Formula & Symmetry & System & Theory & Remark & Result \\
\hline
Be26PdS27 & #216 & - & ML-r2SCAN+D4 & - & formation energy -1.18 eV/atom \\
indium phosphide (InP) & #186 & substitutional Sm impurity at the In site & an ML model of the study of a defect (r2SCAN, against HSE06's band edges) & further charges may be stable & defect's formation energy in mid-gap, under the growth that favours it 1.83 eV \\
CdCa3O4 & #12 & - & ML-r²SCAN & - & electronic permittivity by r2SCAN 3.87 \\
ZrCuSn (010) & #62 & - & ML-r2SCAN+rVV10 & - & surface energy 1.76 J/m2 \\